Surrogate-model predictions for real and hypothetical materials (not first-principles results)

crystal, symmetry, functional, resistivity ρ at 300 K [uOhm cm]
NiMoTi2, "P4/mmm, No. 123", ML-r2SCAN meta-GGA, 23